Estimated by a model fitted to DFT

ML-predicted r2SCAN predicts that O substituting Si and migrating via a Si vacancy in NiSi (Pnma) (orthorhombic) has a migration energy of 1.8 eV.

ML-estimated r2SCAN meta-GGA predicts that vanadium diffusing interstitially in rutile tin dioxide (P4_2/mnm, no. 136) (2+ charge state) has a migration barrier of 0.95 eV.

estimated r2SCAN gives the Sn_Ge-V_Ge pair in charge state -2 in germanium an activation energy for migration of 1.07 eV.

ML-r2SCAN gives the +1 state of interstitial P atoms in GaSb (F-43m) (zinc-blende) a hopping barrier for long-range diffusion of 0.61 eV.

surrogate HSE06 predicts that Se_O with a neighbouring V_O [0] in monoclinic HfO2 has a rate-limiting migration barrier of 3.48 eV.

ML-predicted r2SCAN predicts that vacancy-mediated Cr_Si (V_Si partner) [+2] in Si (Fd-3m) (diamond-cubic) has a migration barrier of 1.66 eV.

ML-predicted HSE06 gives interstitial Sn carrying total charge -2 in 4H-SiC a rate-limiting migration barrier of 1.76 eV.

ML-estimated r2SCAN gives the +1 state of mobile interstitial Pd in litharge-type SnO a long-range migration barrier of 0.55 eV.

ML-estimated HSE06 predicts that interstitially diffusing Hf carrying total charge +4 in Cu2O (Pn-3m) (cuprite) has a long-range migration barrier of 1.09 eV.

surrogate r2SCAN predicts that the interstitial Nb atom with charge +3 in Al2O3 (corundum) has a hopping barrier for long-range diffusion of 3.5 eV.

ML-predicted r2SCAN gives Sr migration by the interstitial mechanism in AlN (P63mc) (wurtzite, charge +2) an activation energy for migration of 1.13 eV.

ML-predicted r2SCAN predicts that the F_O-V_O pair with charge -1 in BeO (P63mc) (wurtzite) has a migration barrier of 5.3 eV.